Rough figures, taken from calculations and perturbed at random

approximate HSE06 gives a complex of Ge substituting for Al and a N vacancy in wurtzite AlN (space group P63mc) (remark: Ge_Al–v_N(-4) may not be converged) a complex binding energy, Ge_Al(-1) + v_N(-2) + e⁻ → Ge_Al–v_N(-4) of 3.44 eV. approximate HSE06 gives C at a Si site paired with C on the Si site in 4H-SiC a reaction energy gain for C_Si(0) + C_Si(0) + 2 h⁺ → C_Si–C_Si(+2) of 0.12 eV. approximate HSE06 gives Fe on Ga's site next to Li on Ga's site in wurtzite GaN a binding energy (positive if they attract) (Fe_Ga(0) + Li_Ga(+1) → Fe_Ga–Li_Ga(+1)) of 0.69 eV. approximate HSE06 gives the F_O-Hf_Si pair in α-quartz SiO2 an energy gain upon F_O(+1) + Hf_Si(0) → F_O–Hf_Si(+1) of 1.11 eV. approximate HSE06 predicts that S at a N site paired with S in place of one N atom in cubic BN has a binding energy (positive if they attract) (S_N(+1) + S_N(+1) → S_N–S_N(+2)) of -0.97 eV. approximate HSE06 gives a vacancy of O next to a vacancy of O in rutile SnO2 a binding energy associated with v_O(+1) + v_O(+1) → v_O–v_O(+2) of 1.55 eV. approximate HSE06 predicts that Bi on Si's site next to P on Si's site in silicon has a binding energy (positive if they attract) (between neutral defects) of 0.61 eV. approximate HSE06 gives N on O's site next to interstitial H in hexagonal La2O3 (remark: the host may rearrange around N_O–H_i(+2); the host may rearrange around N_O(+1)) a stabilization energy of the pair in N_O(+1) + H_i(+1) → N_O–H_i(+2) of 0.76 eV. approximate HSE06 gives an Al_Hf substitution next to substitutional silicon on the hafnium sublattice in monoclinic HfO2 a reaction energy gain for Al_Hf(-1) + Si_Hf(0) → Al_Hf–Si_Hf(-1) of 0.46 eV.